Surrogate-model predictions

{"compound": "P63/mmc Nb2GaC(0001) on P6/mmm ScB2(0001)", "method": "ML-predicted r2SCAN+rVV10", "work of separation W_sep [J/m^2]": 8.44}
{"compound": "P6/mmm YB2(10-11)/P4/mmm FePt(101)", "method": "ML-predicted r2SCAN+rVV10", "work of separation W_sep [J/m^2]": 3.02}